Estimates from a network trained on simulations for real and hypothetical materials (not simulated directly):

[ML-r2SCAN+U] orthorhombic F6PtSTi [C2221], at 300 K: κL (isotopically pure) = 2.12 W/(m K)
[ML-r2SCAN] monoclinic Cd2PSb3Sn2 [C2]: isotope-pure κph at T = 300 K, averaged over directions (BTE, r2SCAN) = 4.8 W/(m K)
[ML-r2SCAN] monoclinic GaNbO4 [P2/c]: isotope-pure κph at T = 300 K, averaged over directions (BTE, r2SCAN) = 7.5 W/(m K)
[ML-r2SCAN] orthorhombic BaS3Sn [Pnma], temperature: 300: isotope-pure κph at T = 300 K, averaged over directions (BTE, r2SCAN) = 2.54 W/(m K)
[ML-r2SCAN] monoclinic B2Li12O16P6 [P21], temperature: 300: isotope-pure κph at T = 300 K, averaged over directions (BTE, r2SCAN) = 4.4 W/(m K)
[ML-r2SCAN+U] tetragonal Cu2GeO4 [I41/a], at 300 K: κL (isotopically pure) = 18.7 W/(m K)
[ML-r2SCAN+U] orthorhombic F11Fe6O [Amm2], at 300 K: κL (isotopically pure) = 5.2 W/(m K)
[ML-r2SCAN] monoclinic Ag6Cd6Gd2H2O13 [P21/c], at 300 K: κL (isotopically pure) = 1.92 W/(m K)
[ML-r2SCAN] trigonal O2RbSm [P-3m1], temperature: 300: isotope-pure κph at T = 300 K, averaged over directions (BTE, r2SCAN) = 6.6 W/(m K)
[ML-r2SCAN] Al2SiTe [C2/m], at 300 K: κL (isotopically pure) = 9.2 W/(m K)
[ML-r2SCAN] Ba2SnTe4 [P21/m]: isotope-pure κph at T = 300 K, averaged over directions (BTE, r2SCAN) = 0.44 W/(m K)
[ML-r2SCAN] monoclinic Co5RbS8 [Cm], at 300 K: κL (isotopically pure) = 6.0 W/(m K)